Surrogate-model predictions

Within ML-predicted r2SCAN+rVV10, Cmcm VB(010) on P63/mmc Be(0001) is found to have a work of separation of 4.7 J/m².

P6/mmm NbAu₂(112̄0) grown on P3̄m1 ZrTe₂(0001) was studied in ML-predicted r2SCAN+rVV10, where its work of separation equals 1.1 J/m².